Surrogate-model predictions

ML-estimated HSE06 run on 4H-silicon carbide (P63mc), Cl replacing C neighboring N replacing C (remark: shallow levels aren't counted) finished: (+2/+1) CTL above the VBM = 2.17 eV
surrogate HSE06 run on monoclinic hafnia (P21/c), N replacing O neighboring P replacing Hf (remark: shallow levels aren't counted) finished: (+4/+3) CTL above the VBM = 1.68 eV